A fitted model's guesses for materials that may not exist:

With ML-r2SCAN+rVV10, we obtain for CoSi2 (110)/HgCdO2 (11-1) an interfacial dipole of 0.5 eV.
Calculations on TiW (100) [bcc (100)]/AlAs (100) with ML-r2SCAN+rVV10 yield an interfacial dipole of -1.6 eV.
Calculations on TaVO5 (010)/CuInSe2 (101) with ML-r2SCAN+rVV10 yield an interfacial dipole of 0.9 eV.
Calculations on LaOCl (001)/K2SO4 (001) with ML-r2SCAN+rVV10 yield an interfacial dipole of 0.8 eV.
With ML-r2SCAN+rVV10, we obtain for Pt (111)/SrBi2Ta2O9 (100) an interfacial dipole of -0.3 eV.
Calculations on CrB4 (100)/tetragonal GeO2 (100) with ML-r2SCAN+rVV10 yield an interfacial dipole of -2.1 eV.
With ML-r2SCAN+rVV10, we obtain for Bi2Se3O10 (11-1)/cubic CdSe (110) an interfacial dipole of -0.2 eV.
With ML-r2SCAN+rVV10, we obtain for LaMg (110)/WS2 (0001) an interfacial dipole of -1.1 eV.
Calculations on AlSb (110)/Cr2O3 (01-12), coincidence cell 2 with ML-r2SCAN+rVV10 yield an interfacial dipole of 0.8 eV.
Calculations on PtAl (111)/SrGeTeO6 (11-22) with ML-r2SCAN+rVV10 yield an interfacial dipole of -0.1 eV.
With ML-r2SCAN+rVV10, we obtain for MgCl2 (0001)/Ca2PI (10-14) an interfacial dipole of -0.3 eV.
With ML-r2SCAN+rVV10, we obtain for NaI (100)/Cu2WS4 (001) an interfacial dipole of 0.2 eV.
Calculations on Pt2Ge (10-10)/SrTiO3 (110) with ML-r2SCAN+rVV10 yield an interfacial dipole of 0.8 eV.
With ML-r2SCAN+rVV10, we obtain for Ti (0001)/BaMg2As2 (0001) an interfacial dipole of 2.0 eV.
With ML-r2SCAN+rVV10, we obtain for Ar (110)/BaMgF4 (010) an interfacial dipole of -0.2 eV.
With ML-r2SCAN+rVV10, we obtain for TiN (100)/WSe2 (0001), coincidence cell 2 an interfacial dipole of -1.0 eV.
With ML-r2SCAN+rVV10, we obtain for CsAu (100)/BaSb2O6 (11-20) an interfacial dipole of -1.2 eV.
With ML-r2SCAN+rVV10, we obtain for Fm-3m RbH(100) on P42/mnm GeO2(100) an interfacial dipole of -1.8 eV.
Calculations on Nb2B3 (010)/InSiTe3 (0001) with ML-r2SCAN+rVV10 yield an interfacial dipole of -0.5 eV.
Calculations on F-43m TaRuSb(110) on Fm-3m Mg2Sn(110) with ML-r2SCAN+rVV10 yield an interfacial dipole of 0.4 eV.
Calculations on PbF2 (111)/CsICl2 (11-20) with ML-r2SCAN+rVV10 yield an interfacial dipole of 0.3 eV.
With ML-r2SCAN+rVV10, we obtain for SnSe2 (0001)/cubic ZnS (110) an interfacial dipole of -0.1 eV.
With ML-r2SCAN+rVV10, we obtain for NiPS3 (001)/triclinic HfZrO4 (101) [baddeleyite (-101)], coincidence cell 2 an interfacial dipole of -0.4 eV.
With ML-r2SCAN+rVV10, we obtain for RuO2 (100)/AgInTe2 (001) an interfacial dipole of 0.3 eV.